At the ML-r2SCAN+rVV10 with HSE06 band edges level, a Hf(10-10) contact to 1L GaSe (remark: this method failed a lab check) shows an n-type barrier height of 1.8 eV.